These calculated values have been blurred a little, so none is exact.

For the Al_Ge defect coordinated to 2 Ni and 2 Ge at site 4 in plane 1 of Ge/a-Ni0.50Ge0.50 junction sample 3, the approximate r2SCAN (VASP, relaxed) electron barrier height shift is 0.29 eV.
Modelling S_Ge at the a-Ti0.50(Si,Ge)0.50/Si0.5Ge0.5 contact (plane 5, site 8, 1 Ge + 3 Si neighbours, wide sample 3) with approximate r2SCAN (Ansatz, on VASP's structure), one finds that the electron barrier height shift is about -0.37 eV.
[approximate r2SCAN (VASP, relaxed)] The electron barrier height shift for silicon contacted by amorphous Ti0.50Si0.50 (sample 11) with B in place of Si at site 1 of plane 3 (4 neighboring Si atoms) is 0.23 eV.
The entry for In for Si in plane 4 (site 1, with 4 Si as neighbours) at a contact of amorphous Ti0.33Si0.67 on Si, sample 2 records the approximate r2SCAN (Ansatz, on VASP's structure, spin orbit: False) electron barrier height shift as 0.44 eV.
The approximate r2SCAN (VASP, relaxed) electron barrier height shift for S for Si in plane 1 (site 3, with 1 Hf and 4 Si as neighbours) at a contact of amorphous Hf0.50Si0.50 on Si, sample 4 is -0.1 eV.
The predicted electron barrier height shift for B for Ge in plane 4 (site 3, with 3 Ge and 1 Si as neighbours) at a contact of amorphous Ti0.50(Si,Ge)0.50 on Si0.5Ge0.5, sample 3, using approximate HSE06 (Ansatz, unrelaxed), is 0.71 eV.
Method: approximate HSE06 (VASP, unrelaxed, k points: 2); property: electron barrier height shift; structure: silicon contacted by amorphous Ti0.50Si0.50 (sample 11) with As in place of Si at site 1 of plane 5 (4 neighboring Si atoms); value: -0.75 eV.
Modelling silicon contacted by amorphous Ti0.33Si0.67 (sample 3) with In in place of Si at site 1 of plane 2 (4 neighboring Si atoms) with approximate r2SCAN (VASP, relaxed, spin orbit: False), one finds that the electron barrier height shift is about 0.1 eV.
Result for the Sn-doped a-Ti0.33Si0.67 contact on Si (sample 3, dopant on Si site 1 in the film, next to 4 Si), approximate r2SCAN (VASP, relaxed, force limit: 0.01, spin orbit: False) level, electron barrier height shift: 0.1 eV.
Entry for germanium contacted by amorphous Ti0.50Ge0.50 (sample 2) with Sb in place of Ge at site 1 of plane 3 (4 neighboring Ge atoms): approximate HSE06+SOC electron barrier height shift = -0.4 eV.
In the case of P substituting for Si on the film side of the a-Ti0.50(Si,Ge)0.50/Si0.5Ge0.5 contact (site 3, coordinated to 3 Ti, 1 Ge and 2 Si, sample 17), the electron barrier height shift from approximate r2SCAN (VASP, relaxed, cutoff ev: 420, datasets: semicore) is about -0.01 eV.
